amorphous hafnium silicon tantalum oxide (Hf0.53Si0.29Ta0.18O2.09) by ML-r2SCAN+rVV10 (remark: a learned potential made the glass) -> elastic modulus 103 GPa
glassy FeTiB (atomic ratio Fe:Ti:B = 54:14:32) by ML-DFT-r2SCAN (remark: a learned potential made the glass; the modulus is about 15% above a fully relaxed glass's) -> elastic modulus 196 GPa
GeTeSe glass (atomic ratio Ge:Te:Se = 19:42:39) by ML-r2SCAN+rVV10 (remark: a learned potential made the glass) -> elastic modulus 16 GPa
GaCNH glass (atomic ratio Ga:C:N:H = 19:19:24:38, 2.236 g/cc) by ML-r2SCAN+rVV10 (remark: a learned potential made the glass) -> elastic modulus 134 GPa
amorphous Nb3Te80Se17 by ML-r2SCAN+rVV10 (remark: a learned potential made the glass) -> elastic modulus 19 GPa
MoSbTeS glass (atomic ratio Mo:Sb:Te:S = 58:12:22:8) by ML-r2SCAN+rVV10 (remark: a learned potential made the glass) -> elastic modulus 74 GPa
Si₂₅Ca₉La₉O₂₅.₆N₃₁.₃ glass by ML-r2SCAN+rVV10 (remark: a learned potential made the glass) -> elastic modulus 112 GPa
amorphous B75Nb14Y11 oxide by ML-r2SCAN+rVV10 (remark: a learned potential made the glass) -> elastic modulus 53 GPa
Si₁₈.₃Ti₁₁.₉Sc₃.₇O₆₆ glass by ML-r2SCAN+rVV10 (remark: a learned potential made the glass) -> elastic modulus 75 GPa
MgSbTe glass (atomic ratio Mg:Sb:Te = 43:16:41) by ML-r2SCAN+rVV10 (remark: a learned potential made the glass) -> elastic modulus 36 GPa
Zr₁₇.₇Hf₉.₃Si₆.₃O₆₆.₇ glass by ML-r2SCAN+rVV10 (remark: a learned potential made the glass) -> elastic modulus 125 GPa
Hf₂₉.₇Ti₃.₇O₆₆.₇ glass by ML-r2SCAN+rVV10 (remark: a learned potential made the glass) -> elastic modulus 149 GPa